# Approximate values from a learned model for known or invented materials

Calculations on monoclinic Ra6(O2)7 (C2/m) with ML-r2SCAN meta-GGA yield a net moment of 0.004 μB/atom.

Calculations on monoclinic Sr2Si3AuGa4 (Pc) with ML-r2SCAN meta-GGA yield a highest plasma frequency of 4.77 eV.

Calculations on cubic Ba2BIn (Fm-3m) with ML-r2SCAN meta-GGA yield an elastic constant (C44) of 16.4 GPa.

With ML-r2SCAN meta-GGA, we obtain for orthorhombic Sc2C5In (Amm2) an absorption of a small sphere in water (700 to 1350 nm) of 9.2 μm²/μm³.

With ML-r2SCAN meta-GGA, we obtain for tetragonal CsMn4CoTe2Pt2 (P4/mmm) a states at Fermi level of 0.287 per eV per atom.

Calculations on tetragonal Mg3Cu5Ge6Ir7 (I4/mmm) with ML-r2SCAN meta-GGA yield a lowest plasmon of 19.0 eV.

With ML-r2SCAN meta-GGA, we obtain for hexagonal Sc3Al3Ga8 (P6/mmm) a unscreened plasma energy of free electrons of 4.53 eV.

With ML-r2SCAN with HSE06 band edges, we obtain for the P_Ge defect in melilite-type Ba2MgGe2O7 (remark: further charges may be stable) a transition level below conduction band (+1/0) of 0.79 eV.